Crystal & Space group & Theory & Result \\
\hline
ZrAuZn & P-3m1 & ML-DFT-r2SCAN & plasmonic quality factor −ε1/ε2 at 633 nm 0.18 \\
monoclinic Cs2Lu2Ti3O10 & C2/c & ML-r2SCAN+U & elastic constant C66 45.3 GPa \\
tetragonal Zr2Ga2AgPt10 & P4/mmm & ML-DFT-r2SCAN & Fermi-level density of states 0.423 per eV per atom \\
triclinic VSn2O3(BiO3) & P-1 & ML-r2SCAN+rVV10 & ρ 6.78 g/cm³ \\
rhombohedral MgGaAsS & R3m & ML-DD-r2SCANH with spin-orbit coupling & smallest vertical gap relative to the band gap Eg, both from DD-r2SCANH 0.003 eV \\
tetragonal La4Mg & I4/m & ML-DFT-r2SCAN & resistivity–mean free path product along the worst axis 19.5 ×10⁻¹⁶ Ω m² \\
rhombohedral Y8AsTe3S3 & R-3m & ML-r2SCAN+rVV10 & product of resistivity and mean free path 42.9 ×10⁻¹⁶ Ω m² \\
monoclinic FrLiSrCl4 & P21/m & ML-DFT-r2SCAN & non-SOC r2SCAN band gap 5.62 eV \\
monoclinic Cu2ZnSnTe2Se2 & C2 & ML-r2SCAN+rVV10 & shear sound velocity 2.07 km s⁻¹ \\
orthorhombic BaRh5As3 & Cmcm & ML-DFT-r2SCAN & opaque-surface solar absorptance α_sol 44.2 % \\
tetragonal CsGaTe2 & P41212 & ML-r2SCAN+rVV10 & E_CB2 − E_CB1 1.05 eV \\
monoclinic Cs2NaFeF6 & C2/m & ML-r2SCAN+U & largest phonon band gap 53 cm^-1 \\